| crystal | space group | case | theory | VBM depth below vacuum [eV] |
|---|---|---|---|---|
| bismuth tungsten oxide (Bi2W2O9) | #2 | (001) facet, from the bulk band edges | ML-DFT-HSE06 | 8.09 |
| Li6MgNiCr6O14 | #148 | (3-2-12) facet, from the bulk band edges | ML-DFT-HSE06 | 5.69 |
| MgGeSe2 | #166 | (10-10) facet, from the bulk band edges | ML-r2SCAN+rVV10 | 4.91 |
| C14H18O8 | #4 | (10-1) facet, from the bulk band edges | ML-DFT-r2SCAN | 6.20 |
| boron phosphide (BP) | #136 | (211) facet, from the bulk band edges | ML-DFT-HSE06 | 5.47 |
| cesium barium vanadium oxide (Cs4BaV6O18) | #161 | (01-12) facet, from the bulk band edges | ML-DFT-r2SCAN | 6.95 |
| BaZnSbSF5 | #2 | (01-1) facet, from the bulk band edges | ML-DFT-HSE06 | 6.08 |
| thallium copper protactinium sulfide (TlCuPaS3) | #63 | (021) facet, from the bulk band edges | ML-r2SCAN+rVV10 | 4.32 |
| indium oxide (In2O3) | #11 | (100) facet, from the bulk band edges | ML-DFT-HSE06 | 7.44 |
| strontium zirconium nitride (Sr4ZrN4) | #2 | (01-1) facet, from the bulk band edges | ML-DFT-HSE06 | 2.26 |
| W2MoTe2S4 | #187 | (10-11) facet, from the bulk band edges | ML-r2SCAN+rVV10 | 4.86 |
| Na3LiNiRuO6 | C2 | (10-1) surface, from the bulk band edges | ML-r2SCAN+U | 4.78 |